Predictions of a model fitted to DFT for possibly hypothetical materials (not calculations)

Within ML-DFT (r2SCAN), melt-quenched amorphous Al2O3–SiO2–TiO2 (26.6 mol% Al2O3, 41.8 mol% SiO2, 31.6 mol% TiO2) (remark: a learned potential made the glass) is found to have a predicted gap with tail states of 3.09 eV.